Approximate values from a learned model for materials that may not exist (not calculations):

We ran ML-r2SCAN on MnBiZn (P4/mmm, No. 123) and found that its bulk modulus is 55 GPa.

We ran ML-r²SCAN+U on MgMn₁₃Si₁₀Te₂O₄₂ (P2₁, No. 4) and found that its bulk modulus is 103 GPa.

When La₃CdSb (C2/m, No. 12) is calculated with ML-r²SCAN+rVV10, the bulk modulus is 45.1 GPa.

We ran ML-r2SCAN on ScTi₂Si₂ (I4/mmm, No. 139) and found that its bulk modulus is 121 GPa.

When Ca₄Hf₈Ta₂N (R3̄m, No. 166) is calculated with ML-r2SCAN, the bulk modulus is 64 GPa.

We ran ML-r2SCAN on Na₃(SeO₄)F (P3̄m1, No. 164) and found that its bulk modulus is 45.1 GPa.

We ran ML-LDA on Zr₂VPt₉ (P4/mmm, No. 123) and found that its bulk modulus is 274 GPa.

When AuPdAg2 (I4/mmm) is calculated with ML-r2SCAN, the bulk modulus is 134 GPa.

We ran ML-r2SCAN on GdPdPb (P6̄2m, No. 189) and found that its bulk modulus is 89 GPa.

We ran ML-r2SCAN on LaSc₃Cu₄S₈ (P1, No. 1) and found that its bulk modulus is 79 GPa.

When barium diuranate (BaU₂O₇) (I4/mmm, No. 139) is calculated with ML-r²SCAN+U, the bulk modulus is 100 GPa.

When Cd6ZnNiO8 (P21) is calculated with ML-r²SCAN+U, the bulk modulus is 119 GPa.

We ran ML-r²SCAN+rVV10 on YBa₂O₃Cl (P4/nmm, No. 129) and found that its bulk modulus is 70 GPa.

When BaSn₃S₆ (P2₁/m, No. 11) is calculated with ML-r²SCAN+rVV10, the bulk modulus is 41.6 GPa.

When Hf4ScBi2Sb3Ir4Pd (P-1) is calculated with ML-r2SCAN, the bulk modulus is 140 GPa.

When ScTi₂Te₄ (Pca2₁, No. 29) is calculated with ML-r2SCAN, the bulk modulus is 53 GPa.

We ran ML-r2SCAN on KCuSn₃ (I4mm, No. 107) and found that its bulk modulus is 45.9 GPa.

We ran ML-r2SCAN on VNbNi₆ (I2₁2₁2₁, No. 24) and found that its bulk modulus is 233 GPa.

We ran ML-r²SCAN+rVV10 on Sr2InBiN (P4/mmm) and found that its bulk modulus is 53 GPa.

We ran ML-r²SCAN+rVV10 on SrK₂GeSe₄ (Ama2, No. 40) and found that its bulk modulus is 24.9 GPa.

When Ti₅CuN₂ (Cmcm, No. 63) is calculated with ML-r2SCAN, the bulk modulus is 182 GPa.

When Ag3Ga5 (Pmm2) is calculated with ML-r2SCAN, the bulk modulus is 77 GPa.

We ran ML-r2SCAN on ZrCl2 (R3m) and found that its bulk modulus is 30.4 GPa.

We ran ML-r2SCAN on Y₂GaAsPtAu (Pmmm, No. 47) and found that its bulk modulus is 106 GPa.